| formula | method | remark | static dielectric constant |
|---|---|---|---|
| amorphous In63Si20Ba17 oxide | ML-r2SCAN meta-GGA | a learned potential made the glass | 13.3 |
| a-In₂O₃–SnO₂–WO₃ (33.3 mol% In₂O₃, 49.3 mol% SnO₂, 17.3 mol% WO₃) | ML-r2SCAN meta-GGA | a learned potential made the glass | 15.9 |
| amorphous In44Sn41Zn15 oxide | ML-r2SCAN meta-GGA | a learned potential made the glass | 15.5 |
| a-Al₀.₆₈Si₀.₁₈Hf₀.₁₄O₀.₇₅N₀.₆₁ | ML-r2SCAN meta-GGA | a learned potential made the glass | 10.9 |
| a-SiO₂–MgO–ZrO₂ (51 mol% SiO₂, 34 mol% MgO, 15 mol% ZrO₂) | ML-r2SCAN meta-GGA | a learned potential made the glass | 8.1 |
| a-Zr₀.₄₆Hf₀.₃₃Ba₀.₂₁O₁.₃₅N₀.₃ | ML-r2SCAN meta-GGA | a learned potential made the glass | 20.2 |
| amorphous Hf49Al36Zr15 oxynitride with 49% N | ML-r2SCAN meta-GGA | a learned potential made the glass | 20.1 |
| a-Zr₀.₇₆Ba₀.₁₄Mg₀.₁O₀.₉N₀.₅₇ | ML-r2SCAN meta-GGA | a learned potential made the glass | 23.7 |
| a-SiO₂-GeO₂-HfO₂ (molar ratio 53:24:23) | ML-r2SCAN meta-GGA | a learned potential made the glass | 6.25 |
| amorphous Sb27In12S48Se13 | ML-r2SCAN meta-GGA | a learned potential made the glass | 23.3 |
| a-HfO₂–La₂O₃–Al₂O₃ (61.1 mol% HfO₂, 28.5 mol% La₂O₃, 10.4 mol% Al₂O₃) | ML-r2SCAN meta-GGA | a learned potential made the glass | 20.3 |
| a-GeO₂–TiO₂–SiO₂–Ta₂O₅ (43.9 mol% GeO₂, 26.7 mol% TiO₂, 22.5 mol% SiO₂, 7 mol% Ta₂O₅) | ML-r2SCAN meta-GGA | a learned potential made the glass | 8.6 |